Surrogate-model predictions for real and hypothetical materials (not first-principles results).

VSbS2 (C2/m)
functional: ML-r2SCAN+U
elastic constant (C12): 34 GPa